Estimated by a model fitted to DFT

ML-estimated r2SCAN+rVV10 predicts that α-Tl(10-10) grown on trigonal Li2ZrF6(10-10) (remark: this method failed a lab check: work of separation) has an interfacial work of separation of 0.21 J m-2.

ML-estimated r2SCAN+rVV10 gives the CaWO4(001)–Pd(001) interface (remark: this method failed a lab check: a work of adhesion's change between two substrates) an interfacial work of separation of 0.75 J m-2.

ML-estimated r2SCAN+rVV10 predicts that cubic ScNiSb(110) grown on tetragonal CdGeAs2(101) has an interfacial work of separation of 1.28 J m-2.

ML-estimated r2SCAN+rVV10 gives Mo(110) on Ti-ended Ti5Si3(0001) (Mn5Si3 structure) (remark: this method has passed no lab check, and failed one on pairs that react) an interfacial work of separation of 3.76 J m-2.

ML-estimated r2SCAN+rVV10 predicts that B2 NdZn(110) grown on hexagonal CdSe(11-20) (remark: this method failed a lab check: work of separation) has an interfacial work of separation of 1.4 J m-2.

ML-estimated r2SCAN+rVV10 gives L12 VRh3(100) grown on antifluorite Na2Te(111) (remark: this method failed a lab check: work of separation) an interfacial work of separation of 1.01 J m-2.

ML-estimated r2SCAN+rVV10 gives P4/mmm TiAlN2(001) [rock salt (100)] on Pnnm OsP2(010) (remark: this method failed a lab check: work of separation) an interfacial work of separation of 2.44 J m-2.

ML-estimated r2SCAN+rVV10 predicts that cubic LaSb(100) grown on face-centered cubic Au(111) has an interfacial work of separation of 1.56 J m-2.

ML-estimated r2SCAN+rVV10 gives cubic V3Ge(110) grown on hexagonal Mo2GaC(10-10) an interfacial work of separation of 4.13 J m-2.

ML-estimated r2SCAN+rVV10 gives body-centered cubic Ta(110) grown on tetragonal Zr2Si(211) an interfacial work of separation of 4.34 J m-2.

ML-estimated r2SCAN+rVV10 gives hexagonal TaSi2(10-10) grown on cubic CoSi2(110) an interfacial work of separation of 3.5 J m-2.

ML-estimated r2SCAN+rVV10 predicts that ζ-Fe2N-type W2C(101) grown on cubic SrF2(111) (remark: this method failed a lab check: work of separation) has an interfacial work of separation of 0.95 J m-2.

ML-estimated r2SCAN+rVV10 gives cubic ZnTe(100) grown on tetragonal Ba2ZrO4(001) an interfacial work of separation of 0.97 J m-2.

ML-estimated r2SCAN+rVV10 gives tetragonal PdS(001) grown on tetragonal CaHI(001) an interfacial work of separation of 0.33 J m-2.

ML-estimated r2SCAN+rVV10 gives tetragonal CoPt(001) grown on tetragonal YSi2(001) an interfacial work of separation of 4.06 J m-2.

ML-estimated r2SCAN+rVV10 gives C15 PrPt2(110) grown on hexagonal MgB2(0001) an interfacial work of separation of 4.05 J m-2.

ML-estimated r2SCAN+rVV10 gives trigonal Sb2Te(0001) grown on cubic AlP(111)A (remark: this method failed a lab check: work of separation) an interfacial work of separation of 0.86 J m-2.

ML-estimated r2SCAN+rVV10 gives face-centered cubic Pt(110) grown on orthorhombic LaGaO3(001) (remark: this method failed a lab check: work of separation) an interfacial work of separation of 1.91 J m-2.

ML-estimated r2SCAN+rVV10 gives inverse perovskite Ti3AlN(100) grown on trigonal MgAl2C2(0001) (remark: this method failed a lab check: work of separation) an interfacial work of separation of 2.15 J m-2.

ML-estimated r2SCAN+rVV10 predicts that Pmmn Cu3Al(100) on P-6m2 TaN(11-20) has an interfacial work of separation of 3.27 J m-2.

ML-estimated r2SCAN+rVV10 gives monoclinic TaTe2(20-1) grown on rhombohedral NaBiO3(0001) (remark: this method failed a lab check: work of separation) an interfacial work of separation of 0.31 J m-2.

ML-estimated r2SCAN+rVV10 gives Fm-3m Co2MnSn(111) on Fd-3m ZnAl2S4(110) (remark: this method failed a lab check: work of separation) an interfacial work of separation of 1.91 J m-2.

ML-estimated r2SCAN+rVV10 gives ε-Ni3N(10-11) grown on rhombohedral ScAlCO(10-11) (remark: this method failed a lab check: work of separation) an interfacial work of separation of 2.85 J m-2.

ML-estimated r2SCAN+rVV10 predicts that hexagonal Sm(0001) grown on trigonal HfTe2(0001) has an interfacial work of separation of 1.57 J m-2.